Surrogate-model predictions

When In (101)/MgF2 (100) (rutile structure) is calculated with ML-r2SCAN+rVV10 with HSE06 band edges, the electron barrier is 1.94 eV. We ran ML-r2SCAN+rVV10 with HSE06 band edges on Ir (111)/KMgF3 (110) (cubic perovskite structure) and found that its electron barrier is 4.09 eV. We ran ML-r2SCAN+rVV10 with HSE06 band edges on Ag(111) on CaTiO3(100) (orthorhombic perovskite structure) and found that its electron barrier is 0.29 eV. We ran ML-r2SCAN+rVV10 with HSE06 band edges on NiAl (110)/Si-terminated La2SiO5 (010) (X1 oxyorthosilicate structure) and found that its electron barrier is 2.05 eV.